Bi6MoO12 (space group R-3) was studied in ML-r²SCAN (remark: without LO-TO splitting), where its highest phonon wavenumber at q = 0 (without LO–TO splitting) equals 767 cm⁻¹.